Rough figures, taken from calculations and perturbed at random.

The approximate r2SCAN+rVV10 with HSE06 band edges prediction for the valence band step from MoSi2N4 to MoSTe of the MoSi2N4/MoSTe vdW heterojunction (remark: this method failed a lab check: barrier for holes) is 1.54 eV.
When Hf on Si's site next to a vacancy of O in alpha-quartz SiO2 (P3221) is treated with approximate hybrid DFT (HSE06), the binding energy E_b (neutral pair from neutral constituents, positive means attraction) is 0.18 eV.
At the approximate r2SCAN+rVV10 with HSE06 band edges level, the hole barrier height for SrZrN2(10-14) contacted by Cr2AlC(0001) (remark: this method failed a lab check: a barrier's change between two metals on one substrate) is about 1.4 eV.
Note that the approximate DFT (r2SCAN) three-dimensional migration energy for Au_i diffusion in GaP (F-43m, zinc-blende, 1- charge state) is about 1.3 eV.
The table lists the approximate PBE0 (0/1+) thermodynamic transition level above the valence band edge for interstitial O next to interstitial O in monoclinic ZrO2 (P21/c) (remark: O_i–O_i(0) is lower with its parts further apart) as about 1.94 eV.
Note that the approximate hybrid DFT (HSE06) binding energy E_b (neutral pair from neutral constituents, positive means attraction) for In on Ga's site next to Li on Ga's site in beta-Ga2O3 (C2/m) is about -0.02 eV.
